Formula, Space group, Theory, Result
CaAlAs(001) slab, P4mm, ML-r2SCAN, tensile surface stress averaged over directions 0.8 N/m
Ni(BrO3)2, P3, ML-r²SCAN+U, magnetisation 0.17 T
Zn3S2Se, Cc, ML-r²SCAN+rVV10 and r²SCAN, electron Frohlich coupling 0.5
Rb2AgCrI6, Fm-3m, ML-r²SCAN+U+rVV10, distance to the next conduction band of its spin 0.5 eV